Formula; Space group; Case; Method; Result
La2GeTe4; Immm; at 300 K; ML-r²SCAN+rVV10; lattice thermal conductivity κ_l in the absence of isotopic disorder 0.9 W/(m K)
CuPdGaO4; No. 74; -; ML-r2SCAN meta-GGA; isotropic average of the lattice thermal conductivity tensor at 300 K without isotopic disorder (phonon Boltzmann equation, r2SCAN meta-GGA) 9 W/(m K)